Machine-learning estimates, not calculations

surrogate r2SCAN+rVV10 run on Pnma SrNbO₃(010) on top of P2₁/c ZnAs₂(100) (remark: this method failed a lab check: work of separation) finished: work of separation = 1.11 J/m²
surrogate r2SCAN+rVV10 run on I4₁/amd Mo₂N(100) on top of I4/mmm In(101) finished: work of separation = 2.04 J/m²
surrogate r2SCAN+rVV10 run on I4/mmm ZrAl₃(001) on top of I4₁/amd Sn(100) finished: work of separation = 1.78 J/m²
surrogate r2SCAN+rVV10 run on I4/m Nb₅Te₄(100) on top of Fm-3m LiI(110) (remark: this method failed a lab check: work of separation) finished: work of separation = 0.26 J/m²
surrogate r2SCAN+rVV10 run on Pm-3m NiAl(110) on top of Pm-3n V₃Ge(110) finished: work of separation = 4.39 J/m²
surrogate r2SCAN+rVV10 run on C2/m Nb₆C₅(11-1) on top of Pbcn Mo₂C(101) finished: work of separation = 4.18 J/m²
surrogate r2SCAN+rVV10 run on F-43m ScNiBi(110) on Pn-3m Cu2O(110) finished: work of separation = 2.27 J/m²
surrogate r2SCAN+rVV10 run on Fd-3m PrPt2(110) on Pna21 MgSiN2(010) (remark: this method failed a lab check: work of separation) finished: work of separation = 2.08 J/m²